Predictions of a model fitted to DFT for materials that may not exist (not first-principles results):

Within an ML model of a learned potential, amorphous gallium aluminum oxide (Ga0.93Al0.07O1.5) is found to have a volumetric mass density of 4.2 g cm⁻³.
the CdSTe (Te fraction 0.1875)/GaSb heterojunction grown on In0.25Al0.75Sb(001) was studied in ML-HSE06+SOC (remark: this method failed a lab check), where its valence band offset (first layer relative to the second layer) equals -1.3 eV.
Within ML-r²SCAN, Al3Pt in contact with amorphous HfO2, interfacial oxygen 2 nm⁻² (remark: a learned potential made the glass) is found to have an unrelaxed W_ad of 2.8 J m-2.
Within ML-HSE06, on the structure from r²SCAN+U, BaLaGd2Cu2TaO10 [P1] is found to have an electronic contribution to the dielectric constant of 4.6.
Within ML-r²SCAN, LiSrCaZnPN4 [P21] is found to have a rigidity modulus of 64 GPa.
Within ML-HSE06+SOC, the In0.25Al0.5625Ga0.1875P/In0.4375Al0.5Ga0.0625P heterojunction grown on GaAs0.25P0.75(110) (remark: this method failed a lab check) is found to have a conduction band offset (second layer relative to the first layer) of -0.1 eV.
MgCo2Ge2 [Pmmn] was studied in ML-HSE06, where its estimated bandgap energy equals 0.0 eV.
Within ML-r²SCAN, Rb3PbMg2F9 [P-3m1] is found to have an estimated bandgap energy of 5.8 eV.
Within ML-r²SCAN, GaP (110) contacted by PtSn4 is found to have an interface energy E_int of 0.8 J m-2.
ZnGaBSiAs4 [I-4] was studied in ML-HSEsol, where its electronic contribution to the dielectric constant equals 11.
GdAsO4 [C2/c] was studied in ML-r²SCAN, where its electron effective mass m* equals 0.5 m_e.
crystalline Hf3TiC4 on amorphous Al2O3 with 4.5 O/nm² between them was studied in ML-r²SCAN (remark: a learned potential made the glass), where its unrelaxed W_ad equals 2.9 J m-2.
Within ML-DD-RSH-CAM, a substitutional Al impurity at the Ge site (Al_Ge) in germanium selenide [Pnma] (remark: further charges may be stable) is found to have a (1+/0) charge transition level above the VBM of 0.6 eV.
amorphous SiInOx (Si:In = 55:45) was studied in ML-r²SCAN with HSE06's shift (remark: a learned potential made the glass; this method failed a lab check), where its estimated optical band gap (Tauc) equals 3.7 eV.
Within ML-r²SCAN, FeSi3 [P21/m] is found to have a rigidity modulus of 108 GPa.
Mg13O12(O2) [R-3] (at 300 kelvin) was studied in ML-r²SCAN, where its κ_L (isotopically pure) equals 16 W m⁻¹ K⁻¹.